Surrogate-model predictions

Calculations on the -1 state of Co interstitial in HfO2 (Pca21) (polar orthorhombic) with estimated HSE06 yield a hopping barrier for long-range diffusion of 1.17 eV.

With estimated HSE06, we obtain for an extra Cr atom between lattice sites with substitutional C on the N site as its nearest neighbour in wurtzite GaN (P63mc) a binding energy when E_F lies at the conduction band's bottom of 0.6 eV.

With ML-estimated HSE06, we obtain for a nearest-neighbor pair of a N interstitial and As in place of one N atom in wurtzite AlN (remark: shallow levels aren't counted) a ε(+1/0) − E_V of 2.39 eV.

With ML-HSE06, we obtain for the Li-on-Zn substitution immediately neighbouring substitutional As on the Zn site in wurtzite ZnO (P63mc) (remark: shallow levels aren't counted) a location of ε(+1/0) above the valence band edge of 1.91 eV.